* ordered BaSi<sub>0.5</sub>Ge<sub>1.5</sub>Te<sub>5</sub> [Pm], evaluated at temperature T = 300 K: ML-r²SCAN isochoric heat capacity 1.12 MJ/(m³ K)
* Rb5NaNiSi2O8 [C2/c], at 300 K: ML-r2SCAN+U isochoric heat capacity 1.85 MJ/(m³ K)
* Mg2Mn2As2O9 [P-3c1], at 300 K: ML-r2SCAN+U isochoric heat capacity 2.83 MJ/(m³ K)
* Sr<sub>3</sub>SiO<sub>5</sub> (tristrontium silicate) [P6<sub>3</sub>mc], evaluated at temperature T = 300 K: ML-r²SCAN isochoric heat capacity 2.12 MJ/(m³ K)